According to ML-r2SCAN+rVV10, Ru2VTaSb2 (space group Pm, monoclinic) has a shear modulus of 67 GPa. At the ML-r2SCAN+rVV10 level, nickelous hydroxide (space group Pc, monoclinic) shows a shear modulus of 45 GPa. According to ML-DFT-r2SCAN, GaIr2Mg8 (space group C2/m, monoclinic) has a shear modulus of 30 GPa. At the ML-DFT-r2SCAN level, AlBi2La3O9 (space group P-3m1, trigonal) shows a shear modulus of 71 GPa. At the ML-DFT-r2SCAN level, Zr25Te48 (space group P-31m, trigonal) shows a shear modulus of 17 GPa. According to ML-r2SCAN+rVV10, SrZnN (space group R-3m) has a shear modulus of 31 GPa. According to ML-DFT-r2SCAN, Hg2AgTl3 (space group Immm, orthorhombic) has a shear modulus of 6 GPa. According to ML-DFT-r2SCAN, Tc3Ti7O20 (space group I41md, tetragonal) has a shear modulus of 105 GPa. According to ML-DFT-r2SCAN, Sc3SiC (space group Cmcm, orthorhombic) has a shear modulus of 74 GPa. At the ML-DFT-PBEsol level, Hf6ReAl2 (space group P-62m) shows a shear modulus of 61 GPa. According to ML-r2SCAN+rVV10, Pt4SrGe2 (space group P42/mnm, tetragonal) has a shear modulus of 52 GPa. According to ML-DFT-r2SCAN, GaPd8Nb2 (space group Immm, orthorhombic) has a shear modulus of 68 GPa. According to ML-DFT-r2SCAN, Ga3Au4ScCa2 (space group P-4m2, tetragonal) has a shear modulus of 22 GPa. According to ML-r2SCAN+rVV10, Ge2Te4CS2 (space group I-42d) has a shear modulus of 10 GPa. According to ML-DFT-PBEsol, Co8Al4MnGe (space group P63mc, hexagonal) has a shear modulus of 94 GPa. At the ML-DFT-r2SCAN level, SrZnCoPAu5 (space group P1, triclinic) shows a shear modulus of 23 GPa.